Estimated by a model fitted to DFT

{"compound": "tetragonal SrTiN₂(001) with a hexagonal VP(101̄0) overlayer", "method": "estimated r²SCAN+rVV10", "remark": "this method failed a lab check: work of separation", "separation work [J/m2]": 0.7}
{"compound": "trigonal La₂O₃(0001) with a monoclinic Ni₃Sn₄(201̄) overlayer", "method": "estimated r²SCAN+rVV10", "remark": "this method failed a lab check: work of separation", "separation work [J/m2]": 0.9}
{"compound": "I41/a BaWO4(001) on Pnma SrSnO3(101)", "method": "estimated r²SCAN+rVV10", "separation work [J/m2]": 1.3}
{"compound": "Mg(0001) on SnO2(110) (rutile structure)", "method": "estimated r²SCAN+rVV10", "remark": "this method failed a lab check: a work of adhesion's change between two substrates", "ideal work of separation (W_sep) [J/m2]": 2.6}
{"compound": "β-KBiS₂(101̄4) with a B2 HoRh(110) overlayer", "method": "estimated r²SCAN+rVV10", "remark": "this method failed a lab check: work of separation", "separation work [J/m2]": 1.8}
{"compound": "P63mc ZnO(0001)A on Fm-3m CdF2(111)", "method": "estimated r²SCAN+rVV10", "separation work [J/m2]": 1.6}
{"compound": "α-NdB₃O₆(101̄) with a tetragonal BaSrTi₂O₆(110) [perovskite (100)] overlayer", "method": "estimated r²SCAN+rVV10", "separation work [J/m2]": 1.3}
{"compound": "trigonal Si₃N₄(101̄0) with an orthorhombic SrHfO₃(001) overlayer", "method": "estimated r²SCAN+rVV10", "separation work [J/m2]": 3.7}
{"compound": "cubic CoSi₂(111) with a monoclinic TaSb₂(001) overlayer", "method": "estimated r²SCAN+rVV10", "separation work [J/m2]": 2.8}
{"compound": "I4/mcm Co2B(110) on Im-3m Na(110)", "method": "estimated r²SCAN+rVV10", "separation work [J/m2]": 1.8}
{"compound": "tetragonal WB(112) with a fcc Al(100) overlayer", "method": "estimated r²SCAN+rVV10", "separation work [J/m2]": 3}
{"compound": "cubic Ni₃Ge(100) with a B2 HoRh(110) overlayer", "method": "estimated r²SCAN+rVV10", "separation work [J/m2]": 3.9}
{"compound": "cubic Cu₃Au(100) with a rock-salt InTe(100) overlayer", "method": "estimated r²SCAN+rVV10", "separation work [J/m2]": 1.6}
{"compound": "P4/mmm TaRu(111) on P4/mmm FeNi(001)", "method": "estimated r²SCAN+rVV10", "separation work [J/m2]": 4.2}
{"compound": "Pd(001)/C-terminated Ti₃AlC(001)", "method": "estimated r²SCAN+rVV10", "remark": "this method has passed no lab check, and failed one on pairs that react", "ideal work of separation (W_sep) [J/m2]": 4.1}
{"compound": "cubic CeO₂(111) with a trigonal Co₂AlSi₂(0001) overlayer", "method": "estimated r²SCAN+rVV10", "remark": "this method failed a lab check: work of separation", "separation work [J/m2]": 2.5}